Machine-learning estimates, not calculations

ML-estimated HSE06 predicts that the Se-Al pair (SeN–AlGa) in GaN (gallium nitride) has an Eb (Al_Ga⁰ + Se_N¹⁺ -> (Al_Ga-Se_N)¹⁺, energy released on pairing) of -0.09 eV. ML-predicted HSE06 predicts that the Na-Na pair (Naᵢ–Na_Hf) in monoclinic hafnium oxide has an Eb (Fermi level in the middle of the gap, energy released on pairing) of 1.37 eV. ML-HSE06 gives the N-Lu pair (NC–LuSi) in 4H-silicon carbide [P6₃mc] an Eb (Lu_Si⁰ + N_C¹⁺ -> (Lu_Si-N_C)¹⁺, energy released on pairing) of 1.03 eV. estimated HSE06 gives the P-Na pair (PAl–NaAl) in AlN (aluminum nitride) an Eb (neutral pair from neutral constituents, energy released on pairing) of 7.44 eV. ML-predicted HSE06 gives Sc on Mg's site next to interstitial O in MgO [Fm-3m] an Eb (Sc_Mg¹⁺ + Oᵢ¹⁺ -> (Sc_Mg-Oᵢ)²⁺, energy released on pairing) of -0.48 eV. ML-HSE06 gives the H-Cu pair (Hᵢ–Cuᵢ) in low quartz (silica) an Eb (neutral pair from neutral constituents, energy released on pairing) of 4.11 eV. ML-predicted HSE06 gives the Co-F pair (Coᵢ–F_N) in hexagonal boron nitride an Eb (Fermi level in the middle of the gap, energy released on pairing) of 0.91 eV. estimated HSE06 gives the Li-La pair (Liᵢ–La_Zn) in ZnO (zinc oxide) an Eb (La_Zn¹⁺ + Liᵢ¹⁺ -> (La_Zn-Liᵢ)²⁺, energy released on pairing) of -0.37 eV.